Estimates for ideal, clean interfaces

* film of Ga(010) on tungsten carbide-structured MoC(10−10): ML-predicted r²SCAN+rVV10 (remark: this method has passed no lab check, and failed one on pairs that react) W_sep 2.68 J/m^2
* Ibam Ti6Ge5(011) on Pnma SnSe(100): ML-predicted r²SCAN+rVV10 (remark: this method failed a lab check: work of separation) W_sep 1.77 J/m^2